Machine-learning estimates, not calculations

According to ML-predicted DFT-HSE06, a defect pair of a Ge atom occupying an Al lattice site and a Br atom occupying an O lattice site in sapphire (aluminum(III) oxide) has a binding energy E_b (isolated defects minus complex) for (Br_O-Ge_Al)•• formed from Br_O• + Ge_Al• of -0.3 eV.
According to ML-predicted DFT-HSE06, a defect pair of a Be atom occupying an In lattice site and an Ag atom occupying a Zn lattice site in InGaZnO₄ (indium gallium zinc oxide) in P2/m (alloy with ordered site occupancy) has a binding energy E_b (isolated defects minus complex) for E_F = E_v + E_g/2 of -0.04 eV.
According to ML-estimated DFT-HSE06, V_Ga-mediated Mn_Ga diffusion in wurtzite gallium mononitride in P6₃mc (-4 charge state) has a migration barrier of 2.17 eV.
At the surrogate DFT-HSE06 level, a defect pair of a Na atom occupying a Zr lattice site and a Na atom occupying a Zr lattice site in ordered Hf₀.₅Zr₀.₅O₂ in Pc (alloy with ordered site occupancy) (remark: shallow levels aren't counted) shows a (2−/4−) charge transition level above the VBM of 1.97 eV.